1. Na₂UO₂F₄ in C2/m: ML-r²SCAN shifted to the HSE06 gap refractive index at 589 nm 1.57
2. sodium barium protactinium oxide (Na₃Ba₂PaO₆) in C2/m: ML-r²SCAN distance to the next valence band 0.045 eV